Properties predicted by machine learning for materials that may not exist.

Y$_3$PO$_7$ (space group P4$_2$/mnm) by ML-r²SCAN -> optical dielectric constant calculated with r2SCAN 3.7